* orthorhombic strontium zirconate (001) on an indium phosphide (110) substrate: ML-r²SCAN+rVV10 with HSE06 band edges valence-band edge of SrZrO<sub>3</sub> above that of InP -2.86 eV
* SrAl<sub>2</sub>S<sub>4</sub> [P4/nbm]: ML-hybrid DFT (HSE06) predicted band-gap energy 4.62 eV
* Sr<sub>2</sub>AuGaP (1 0 0) [P2<sub>1</sub>/m]: ML-r²SCAN+rVV10 E<sub>surf</sub> 0.66 J/m²
* Ru(0001) on Mg-ended KMgF3(001) (cubic perovskite structure): ML-r²SCAN+rVV10 with HSE06 band edges n-type Schottky barrier 4.68 eV
* junction between AlGaN (43.75% Al) and In<sub>0.1875</sub>Al<sub>0.6875</sub>Ga<sub>0.125</sub>N, pseudomorphic on AlN(0001): ML-HSE06+SOC (remark: this method failed a lab check) valence-band edge of Al<sub>0.4375</sub>Ga<sub>0.5625</sub>N above that of In<sub>0.1875</sub>Al<sub>0.6875</sub>Ga<sub>0.125</sub>N -0.14 eV
* amorphous Si-Mg-O-N (cation ratio Si:Mg = 61:39, N/(N+O) = 0.31): ML-r²SCAN with HSE06's shift (remark: a learned potential made the glass; this method failed a lab check) predicted Tauc band gap 5.22 eV
* lanthanum(001) on top of yttrium disilicate (111) (thortveitite type): ML-r²SCAN+rVV10 with HSE06 band edges n-type Schottky barrier 1.37 eV
* amorphous Ge29Sb16Ta12S43: ML-r²SCAN+rVV10 (remark: a learned potential made the glass) modulus of elasticity in tension 38.0 GPa
* iron(110) on top of TaN-terminated ditantalum nitride (11−21) (ε-Fe2N type): ML-r²SCAN+rVV10 (remark: this method failed a lab check) interfacial work of separation 4.28 J/m²
* BaZnB<sub>2</sub>O<sub>5</sub> [C2]: ML-DFT (r2SCAN) CBM effective mass 0.53 m₀
* junction between sodium tantalate and lanthanum scandate, pseudomorphic on KNbO<sub>3</sub>(001): an ML model of a dielectric-dependent hybrid+SOC (remark: this method failed a lab check) conduction-band edge of LaScO<sub>3</sub> above that of NaTaO<sub>3</sub> 2.27 eV
* Ac<sub>8</sub>ZnNi<sub>7</sub>C<sub>16</sub> [Pm]: ML-DFT (r2SCAN) elastic shear modulus 57 GPa